{"compound": "amorphous Si38Zr35La16Al11 oxide", "method": "ML-r2SCAN+rVV10", "remark": "a learned potential made the glass", "formation energy per atom [eV atom⁻¹]": -3.37}
{"compound": "Sr(111)/Si-terminated CoSi(111) (FeSi structure) interface", "method": "ML-r2SCAN+rVV10", "remark": "this method failed a lab check", "ideal work of separation (W_sep) [J m⁻²]": 2.41}
{"compound": "CaSc2S4", "space_group": "No. 227", "method": "ML-r2SCAN+rVV10", "isotropic average of the lattice thermal conductivity tensor at room temperature without isotopic disorder (phonon Boltzmann equation, r2SCAN meta-GGA) [W/m·K]": 5.3}
{"compound": "RbHg2TmS4", "space_group": "No. 23", "system": "(001) surface", "method": "ML-DFT-r2SCAN", "surface energy γ [J m⁻²]": 0.25}